# Machine-learning estimates for real and hypothetical materials

Within ML-r2SCAN+rVV10 with HSE06 band edges, monolayer ZrSe$_3$ in contact with Ag(111) (remark: this method failed a lab check) is found to have a φ$_{Bn}$ of 0.32 eV.

monolayer PdS$_2$ in contact with ZrSiSe was studied in ML-r2SCAN+rVV10 with HSE06 band edges (remark: this method failed a lab check), where its φ$_{Bn}$ equals 0.92 eV.